Predictions of a model fitted to DFT for real and hypothetical materials (not calculations).

Calculations on a HfW/a-HfSiO4 gate stack with ML-r²SCAN (remark: a learned potential made the glass) yield a work per unit area to separate the interface without relaxation of 2.76 J m⁻².

Calculations on an AuPd/a-Al2O3 gate stack with ML-r²SCAN (remark: a learned potential made the glass) yield a work per unit area to separate the interface without relaxation of 0.74 J m⁻².

With ML-r²SCAN, we obtain for Re3Hf on amorphous HfO2 with 7 O/nm² between them (remark: a learned potential made the glass) a work per unit area to separate the interface without relaxation of 3.53 J m⁻².

With ML-r²SCAN, we obtain for a crystalline Hf3NbN4/a-Al2O3 gate stack, with 7 interfacial O atoms per nm² (remark: a learned potential made the glass) a work per unit area to separate the interface without relaxation of 4.44 J m⁻².